# Predictions of a model fitted to DFT for known or invented materials (not calculations)

Calculations on the (001) face of CuMoF5 [C2/c] with ML-r2SCAN+U yield an average surface stress (f_xx + f_yy)/2 (positive in tension) of -0.15 N/m. With ML-r²SCAN, we obtain for LiBi4Ta3O14 [C2/c] a m_dh* of 4.5 m0.